Estimates, from a fitted model

For each compound: ML-estimated electron affinity [eV]; ML-estimated volume per atom [Å³/atom]
zinc sulfide Zn2S, 3.66 18.9
Cs0.15Na0.85Br, 0.69 30
As2H2C4BrCl, 3.78 17.8
cesium selenide, 0.47 44